Machine-learning estimates, not calculations

When Fm-3m ErSb(100) on Fm-3m RbF(100) is calculated with estimated r2SCAN+rVV10 (remark: this method failed a lab check: work of separation), the work of separation is 0.4 J m-2.
We ran estimated r2SCAN+rVV10 on I4₁md TaAs(103) grown on P6₃/mmc TiSe(101̄0) and found that its work of separation is 0.79 J m-2.
We ran estimated r2SCAN+rVV10 on Fm3̄m Ir(111) grown on Fm3̄m ThP(100) and found that its work of separation is 3.6 J m-2.
When Fm3̄m YP(100) grown on I4₁/amd Mo₂N(001) is calculated with estimated r2SCAN+rVV10, the work of separation is 1.9 J m-2.
We ran estimated r2SCAN+rVV10 on I4₁/amd Sn(110) grown on Cmc2₁ Sr₂Nb₂O₇(010) (remark: this method failed a lab check: work of separation) and found that its work of separation is 0.34 J m-2.
We ran estimated r2SCAN+rVV10 on Pm-3n Nb3Sn(110) on R-3c Ba3W2O9(01-12) (remark: this method failed a lab check: work of separation) and found that its work of separation is 1.59 J m-2.
We ran estimated r2SCAN+rVV10 on P63/mmc TaS2(0001) on R3m InSe(0001) (remark: this method failed a lab check: work of separation) and found that its work of separation is 0.27 J m-2.
When P3̄m1 Pr₂O₂S(011̄1) grown on C2/m As₂Te₃(001) is calculated with estimated r2SCAN+rVV10, the work of separation is 0.53 J m-2.
When Cmcm ZrSi₂(010) grown on Pm3̄m FeNi₃(111) is calculated with estimated r2SCAN+rVV10, the work of separation is 4.64 J m-2.
We ran estimated r2SCAN+rVV10 on Pnma Co2Si(001) on R-3c GaF3(10-14) (remark: this method failed a lab check: work of separation) and found that its work of separation is 1.1 J m-2.
When P6̄m2 MoC(101̄0) grown on Pnma CaZrO₃(010) is calculated with estimated r2SCAN+rVV10 (remark: this method failed a lab check: work of separation), the work of separation is 1.64 J m-2.
When P4/mmm TiAlN2(001) [rock salt (100)] on Cmcm BaPd(010) is calculated with estimated r2SCAN+rVV10, the work of separation is 0.89 J m-2.
When Fd3̄m Ti₂C(110) grown on I4/mmm Gd₂BiO₂(103) is calculated with estimated r2SCAN+rVV10, the work of separation is 3.26 J m-2.
We ran estimated r2SCAN+rVV10 on I41/amd WB(001) on Fm-3m YSb(100) and found that its work of separation is 2.06 J m-2.
We ran estimated r2SCAN+rVV10 on I4/mcm Pt₃Ge(101) grown on P6₃/mmc Tl(0001) and found that its work of separation is 1.9 J m-2.
We ran estimated r2SCAN+rVV10 on Pm3̄n Nb₃Te(110) grown on P3₁21 Te(101̄0) (remark: this method failed a lab check: work of separation) and found that its work of separation is 3.69 J m-2.